Neither calculated nor measured, every value below is a machine-learned model's estimate of what the named method would find. Some random noise has been added.

In the ML-predicted r2SCAN description of a layer of Pt(001) on a substrate of La2SiO5(100) (X1 oxyorthosilicate structure) with B at a dose of 3.8e14 cm^-2 sandwiched between them (remark: not checked against measurements), the interfacial work of separation is 0.8 J/m².
If you need the segregation energy for an interstitial Cl atom at the interface that Si(001) forms with Ni5Ga3 (remark: an idealized interface), ML-predicted r2SCAN gives -2.8 eV.
The short answer is that the ML-predicted r2SCAN+rVV10 impurity-modified work of separation for Au(001)/Pd2Si(0001) (Fe2P structure) with C at 0.69 monolayer coverage between film and substrate (remark: this method has passed no lab check, and failed one on pairs that react) is 1.1 J/m2.
Next is silicon containing an interstitial Cu atom attached to a monovacancy with three P substituted in its first shell (remark: all defects neutral), where ML-predicted HSE06 puts the interstitial trapping energy at 4.0 eV.
Modelling Sb occupying one Ge site at the interface of Ni2Ge on Ge(110) (remark: an idealized interface) with ML-predicted r2SCAN, one finds that the segregation energy (negative when the best interface site is more stable than a site inside the semiconductor) is -1.10 eV.
For the first-neighbour pair formed by the Se-on-S substitution and substitutional P on the S site in zinc-blende ZnS, ML-predicted HSE06 gives the pairing energy (isolated neutral defects minus neutral pair, positive if bound) as about 0.4 eV.
Method: ML-predicted r2SCAN; property: separation energy per unit area (after relaxation, impurity kept on the side that minimizes the energy); structure: the Ag(001)/rutile-type IrO2(101) boundary decorated with 1.2e15 atoms/cm² of C (remark: not checked against measurements); value: 0.1 J/m2.
Checked the ML-predicted r2SCAN+rVV10 work of separation (relaxed, with the impurity staying on whichever surface gives the lower energy) for the interface between Bi(0001) and MnP-type NiSi(111) containing 5.3 atoms of Cl per square nanometre (remark: this method has passed no lab check, and failed one on pairs that react) and got 0.5 J/m².
In the ML-predicted HSE06 description of a single Pt interstitial taken up by a vacant Si site in Si3N4, the pair dissociation energy (energy needed to split the neutral pair into isolated neutral defects) is 8.29 eV.
Based on ML-predicted r2SCAN, the relaxed work of separation for C-ended tungsten carbide-type WC(0001) covered first with C at an areal density of 7.8 nm^-2 and then with Ag(111) (remark: not checked against measurements) is estimated at 0.43 J/m².
ML-predicted HSE06 | the nearest-neighbour configuration of a single Cu atom replacing Ge and Ti occupying one Ge site in germanium | pair stabilization energy (energy saved by combining two neutral defects into a neutral complex) | 0.5 eV
Checked the ML-predicted HSE06 pair binding energy (neutral charge states, negative if unbound) for a pair of adjacent defects in AlAs (F-43m) comprising a vacant As site and substitutional Mn on the Al site and got 1.0 eV.
If you need the interface segregation energy (lowest-energy interface site minus semiconductor bulk site) for a substitutional Sb atom at an interface site in the amorphous ZrO1.71N0.19/SiGe3(001) stack (remark: an idealized interface; a learned potential made the glass), ML-predicted r2SCAN gives -0.1 eV.
Entry for an interstitial S atom where TiNiGa (relaxed from COD 1522447) meets Ge(110) (remark: an idealized interface): ML-predicted r2SCAN minimum segregation energy (interface minus semiconductor interior, at the most favourable site) = -3.0 eV.
Evaluating the binding energy for a single Nb interstitial and Ru at a site normally held by In in adjacent positions in the InP lattice (remark: all defects neutral) with ML-predicted HSE06 gives 1.8 eV.
Result for a single Ni atom replacing Ge and a single Ru interstitial side by side in SiGe, ordered as zinc blende (the real alloy is random) (remark: all defects neutral), ML-predicted HSE06 level, defect-pair binding energy: 1.98 eV.
[ML-predicted r2SCAN] The best-site segregation energy (interface minus semiconductor interior) for substitutional Te on the Si site at the junction of Y3Si5 (AlB2 type with ordered vacancies) and SiGe(110) (remark: an idealized interface) is -3.23 eV.
